ML-r²SCAN gives CaIn9Pt14Rh9 (No. 11) an elastic stiffness C13 of 144 GPa. ML-r²SCAN predicts that Y2Zn4Ni5Sn4 (No. 65) has an elastic stiffness C13 of 83 GPa. ML-r²SCAN gives Ca5SbSe5 (No. 12) an elastic stiffness C13 of 27 GPa. ML-r²SCAN+rVV10 gives Pb6H11BrN2O (No. 2) an elastic stiffness C13 of 14 GPa. ML-r²SCAN predicts that Zr4SnAlBa2 (No. 187) has an elastic stiffness C13 of 27 GPa. ML-r²SCAN gives Ho3Tl2Ge2 (No. 71) an elastic stiffness C13 of 44 GPa. ML-r²SCAN gives Zr3PdPt2Zn2Al (No. 38) an elastic stiffness C13 of 136 GPa. ML-r²SCAN gives YAg6Ga4 (No. 187) an elastic stiffness C13 of 78 GPa.